Please note that all values here are machine-learned estimates of the indicated method's results, not actual calculations or measurements. Some random noise has been added.

As for the Sr_Mo substitutional defect paired with an added Li atom on top of the layer at nearest-neighbour distance in monolayer MoS2 (remark: all defects neutral), the pairwise binding energy with ML-estimated HSE06 comes out at 2.27 eV.
The ML-estimated HSE06 value of the neutral binding energy (referenced to the two isolated neutral defects, positive if pairing is favoured) for a pair of adjacent defects in TiO2 (I41/amd) comprising the vanadium-on-Ti substitution and Se substituting for O is about 0.0 eV.
Entry for a pair of adjacent defects in SnO2 comprising Te on the O sublattice and Nb at an interstitial site (remark: all defects neutral): ML-estimated HSE06 defect-pair binding energy = about -0.19 eV.
In this work, the neutral-pair binding energy (positive when the pair is more stable than its separate neutral parts) for the nearest-neighbour configuration of the Zn_Sn substitutional defect and the Cl_i defect in SnO2 (P42/mnm) at the ML-estimated HSE06 level is about 2.7 eV.
With exchange and correlation described by ML-estimated HSE06, the binding energy (cost of moving the two defects far apart, all species neutral) for bulk 2H-WSe2 with B substituting for W sitting right next to an extra Pt atom between lattice sites is about 3.3 eV.
The ML-estimated HSE06 functional places the binding energy (drop in energy from two distant neutral defects to one neutral pair) for one Cr atom in an interstitial position with a single Bi atom replacing O as its nearest neighbour in SiO2 (P3221) at 3.58 eV.
For one B atom in place of a host Zr atom and substitutional Be on the Zr site on neighbouring sites in Hf0.5Zr0.5O2 in hafnia's polar orthorhombic form, with Hf and Zr in alternate (001) planes, ML-estimated HSE06 gives the association energy (energy released on pairing, with all species neutral) as about 0.46 eV.
Using ML-estimated HSE06, we find that the defect binding energy (pair and separate parts all uncharged, positive means bound) for a single Ti atom replacing In and one Sb atom in place of a host In atom side by side in InP (F-43m) is about 0.5 eV.
Method: ML-estimated HSE06; property: binding energy (energy released when two neutral defects form a neutral pair); structure: α-Al2O3 containing one N atom in place of a host O atom and the O_i defect as nearest neighbours; value: 1.09 eV.
The ML-estimated HSE06 number for the neutral-state binding energy of one Al atom in an interstitial position and one Se atom in place of a host Te atom on neighbouring sites in CdTe is 0.4 eV.
Within ML-estimated HSE06, the defect-pair binding energy for Pt at a site normally held by B as a nearest neighbour of substitutional Co on the B site in BN (F-43m) (remark: all defects neutral) comes to 1.9 eV.
The ML-estimated HSE06 neutral binding energy (referenced to the two isolated neutral defects, positive if pairing is favoured) for interstitial Ag in the first coordination shell of an extra W atom between lattice sites in SiC (P63mc) is 2.22 eV.
Turning to As occupying one O site and the V_O defect side by side in Ga2O3 (C2/m), the ML-estimated HSE06 neutral-pair binding energy (positive when the pair is more stable than its separate neutral parts) amounts to 0.9 eV.
Entry for a pair of adjacent defects in zinc-blende GaAs comprising substitutional Sb on the As site and Ca at a site normally held by Ga: ML-estimated HSE06 neutral binding energy (referenced to the two isolated neutral defects, positive if pairing is favoured) = 0.1 eV.
Going by ML-estimated HSE06, the neutral-state binding energy for the nearest-neighbour pair of the Bi_Si substitutional defect and Cu occupying one Si site in SiC (F-43m) should be 1.87 eV.
